Learned estimates of DFT results for possibly hypothetical materials (not calculations)

When ZnAgSc6 (#139) is calculated with ML-DFT-r2SCAN, the universal anisotropy index is 1.22.
When Ni2MgSr3N4 (#139) is calculated with ML-DFT-r2SCAN, the universal anisotropy index is 0.72.